Estimates for ideal, clean interfaces

estimated r2SCAN+rVV10 predicts that Ir(001) on PtSi(210) (MnP structure) (remark: this method has passed no lab check, and failed one on pairs that react) has an ideal work of separation (W_sep) of 3.85 J m⁻².
estimated r2SCAN+rVV10 predicts that rhombohedral KLaO2(0001) grown on trigonal AgScSe2(10-10) has a separation work of 0.37 J m⁻².
estimated r2SCAN+rVV10 predicts that tetragonal TiGa3(112) grown on tetragonal CuAu(001) has a separation work of 2.97 J m⁻².
estimated r2SCAN+rVV10 gives P6/mmm ZrB2(11-20) on Pnma HfSi(210) a separation work of 3.35 J m⁻².
estimated r2SCAN+rVV10 gives cubic ScN(100) grown on β-BeO2H2(001) a separation work of 0.79 J m⁻².
estimated r2SCAN+rVV10 gives rhombohedral As(0001) grown on monoclinic YNbO4(22-1) (remark: this method failed a lab check: work of separation) a separation work of 0.44 J m⁻².
estimated r2SCAN+rVV10 gives cubic Laves phase YPt2(110) grown on orthorhombic Pd3Te2(010) a separation work of 2.86 J m⁻².
estimated r2SCAN+rVV10 predicts that B35 CoSn(10-10) grown on tetragonal Ba2TiSi2O8(100) (remark: this method failed a lab check: work of separation) has a separation work of 0.97 J m⁻².
estimated r2SCAN+rVV10 gives Pnma PtSi(100) on Pnma Ni2Ge(100) a separation work of 2.72 J m⁻².
estimated r2SCAN+rVV10 predicts that hexagonal Nb3Te4(10-10) grown on t-HfO2(001) (remark: this method failed a lab check: work of separation) has a separation work of 1.18 J m⁻².
estimated r2SCAN+rVV10 predicts that NaCl-type TbAs(100) grown on orthorhombic FeAl3Si2(001) has a separation work of 1.92 J m⁻².
estimated r2SCAN+rVV10 predicts that hexagonal Hf5Ge3(0001) grown on hexagonal Zr5Si3(0001) has a separation work of 4.47 J m⁻².